crystal & theory & density [g/cm3] \\
\hline
amorphous La2O3–Al2O3 (61 mol% La2O3, 39 mol% Al2O3) & an ML model of a learned potential & 5.1 \\
amorphous GeO1.53N0.31 & an ML model of a learned potential & 3.5 \\
amorphous S75La25 oxide & an ML model of a learned potential & 3.6 \\
amorphous Si56Mg23Sr21 oxide & an ML model of a learned potential & 3.0 \\
amorphous As29Sb16Te27Se28 (at.%) & an ML model of a learned potential & 5.1 \\
amorphous Ge11Si23Te66 (at.%) & an ML model of a learned potential & 4.5 \\
amorphous La0.56Si0.3Ta0.14O1.49N0.2 & an ML model of a learned potential & 5.7 \\
amorphous Sb22As25Te53 & an ML model of a learned potential & 5.8 \\
amorphous Ge26Sb29S40Se5 & an ML model of a learned potential & 4.2 \\
amorphous (Sc2O3)0.305(SiO2)0.582(Y2O3)0.078(Ta2O5)0.035 & an ML model of a learned potential & 3.6 \\
amorphous Si40Mg33Y14Sc13 oxide & an ML model of a learned potential & 3.2 \\
amorphous Ga39S7Eu38Te16 & an ML model of a learned potential & 4.9 \\